Estimates, from a fitted model

# ML-estimated a-axis lattice constant [Å]; ML-estimated Young's modulus [GPa]; ML-estimated Debye temperature Θ_D [K]
HfAg2Si3O9 (P63/m): 7.4 109 400
Mn3PbO0.5625N0.1875 (I4/mcm): 5.51 112 260
RbCdC2 (P4/mmm): 4.68 30.8 180
YbBi (Fm$\bar{3}$m): 6.4 55 140
EuYbIn$_5$ (P4/mmm): 4.76 66 180
Lu2NiO4 (Fd-3m): 6.6 185 360
As12 Nd1 Ru4 (#204): 8.5 179 350
CeSi$_{0.96}$B$_{0.04}$Pt$_3$ (P4mm): 4.33 160 230
TbGdS$_2$O (P4/nmm): 4.83 111 300
LaCdPS (P4/nmm): 4.29 84 290
NaCoBP$_2$O$_{11}$ (P6$_1$22): 8.8 63 430
Co1.1875Ni0.0625Si (P213): 5.68 261 580
GdP$_{0.06}$N$_{3.94}$Ag (F$\bar{4}$3m): 7.4 84 290
Cd$_6$Sb$_5$O$_7$ (Pa$\bar{3}$): 6.3 58 210
CSbSe (P2$_1$3): 8.4 23.7 160
Fe$_{0.97}$Co$_{0.03}$N$_{0.91}$ (F$\bar{4}$3m): 4.86 174 500
CsCoCuF$_6$ (Fd$\bar{3}$m): 9.9 49.2 250
GdAuSb (P$\bar{6}$2m): 5.40 98 210
NiI$_2$O$_4$ (P4$_2$/mbc): 7.9 69 250
HoMgPS (R$\bar{3}$m): 3.99 119 370
NaTeAg (P63/mmc): 4.72 33.2 170
TbCd$_4$As$_{12}$ (Im$\bar{3}$): 10.1 67 230
KReGa6 (P-4c2): 9.2 83 250
Cs$_2$LiYBr$_6$ (R$\bar{3}$m): 9.2 22.6 150
Na$_6$CdS$_2$ (P$\bar{6}$2m): 8.1 30.8 270
BaRh2S2 (I4/mmm): 4.07 92 280
Mg$_3$Cu$_8$FeGe$_6$ (P$\bar{6}$2m): 7.3 124 340
CeIrPb (P$\bar{6}$2m): 7.8 110 190